triclinic C16I18Cl2Rh2Pd [P-1] was studied in ML-r2SCAN+rVV10, where its electron density of states mass equals 4 m_e.
monoclinic AgGeSeO6 [C2/c] was studied in ML-r²SCAN, where its electron density of states mass equals 4 m_e.
Within ML-r2SCAN+U, BaRaMgF6 [P-31c] is found to have an electron density of states mass of 0.5 m_e.
Within ML-r2SCAN+rVV10, hexagonal RbNdTe2 [P63/m] is found to have an electron density of states mass of 1.2 m_e.
triclinic C10H13ClTi4O3 [P-1] was studied in ML-r2SCAN+rVV10, where its electron density of states mass equals 13 m_e.
Within ML-r²SCAN, monoclinic Ba2PtUO6 [C2/m] is found to have an electron density of states mass of 18 m_e.
monoclinic SrCa4P8 [C2/m] was studied in ML-r²SCAN, where its electron density of states mass equals 1.1 m_e.
monoclinic CaP2MoO8 [P21/c] was studied in ML-r²SCAN, where its electron density of states mass equals 14 m_e.
Within ML-r2SCAN+rVV10, K6La3ThTl2Te12 [P21] is found to have an electron density of states mass of 1.7 m_e.
Within ML-r²SCAN, monoclinic La3YMg2TiO10 [P21/c] is found to have an electron density of states mass of 6 m_e.
Within ML-r²SCAN, trigonal Cs2NaCoH6 [P-3m1] is found to have an electron density of states mass of 2.0 m_e.
Within ML-r2SCAN+rVV10, tetragonal ordered Cs0.5K0.5TlCl4 [I-4] is found to have an electron density of states mass of 0.7 m_e.
Within ML-r2SCAN+U, monoclinic TaFeCN2O10 [C2/m] is found to have an electron density of states mass of 12 m_e.
Within ML-r²SCAN, tetragonal Sr3Ag2Sc2O5S2 [I4/mmm] is found to have an electron density of states mass of 0.4 m_e.
Within ML-r²SCAN, rhombohedral K2Li14Hf3O14 [R3] is found to have an electron density of states mass of 0.8 m_e.
Within ML-r²SCAN, triclinic Y7In3Bi6S20O12 [P-1] is found to have an electron density of states mass of 1.6 m_e.
Within ML-r2SCAN+rVV10, monoclinic Na3CeThAgS6 [C2/m] is found to have an electron density of states mass of 31 m_e.
orthorhombic barium orthogermanate [Pnma] was studied in ML-r²SCAN, where its electron density of states mass equals 0.5 m_e.
Within ML-r2SCAN+rVV10, triclinic Na3LiNpPa3H8F32 [P-1] is found to have an electron density of states mass of 29 m_e.
Within ML-r2SCAN+U, cubic perovskite MnTlF3 is found to have an electron density of states mass of 0.7 m_e.
Within ML-r²SCAN, monoclinic Li5Ca9(InO3)7F2 [C2/c] is found to have an electron density of states mass of 0.4 m_e.
Within ML-r²SCAN, triclinic RbC2N7O6 [P-1] is found to have an electron density of states mass of 15 m_e.
monoclinic Sr2(CN2)Cl2 [C2/m] was studied in ML-r²SCAN, where its electron density of states mass equals 0.5 m_e.
triclinic K4Ga2Se5 [P-1] was studied in ML-r2SCAN+rVV10, where its electron density of states mass equals 0.4 m_e.
Within ML-r²SCAN, EuTiO3Cl [C2/m] is found to have an electron density of states mass of 9 m_e.
cubic ordered Ba0.5Ca0.5Si0.5Sn0.5O3 [F-43m] was studied in ML-r²SCAN, where its electron density of states mass equals 0.3 m_e.
tetragonal K5Bi2SbMo4O19 [P-4] was studied in ML-r²SCAN, where its electron density of states mass equals 6 m_e.
monoclinic AgMn3(CCl3)4 [C2] was studied in ML-r²SCAN, where its electron density of states mass equals 8 m_e.
Within ML-r²SCAN, orthorhombic MgCuN [Pnma] is found to have an electron density of states mass of 0.5 m_e.
Within ML-r2SCAN+rVV10, monoclinic K3CeLa2Se6 [C2/m] is found to have an electron density of states mass of 7 m_e.
tetragonal sodium hydride [I41/acd] was studied in ML-r²SCAN, where its electron density of states mass equals 1.1 m_e.
Within ML-r²SCAN, monoclinic CaAs2O6 [C2/c] is found to have an electron density of states mass of 0.5 m_e.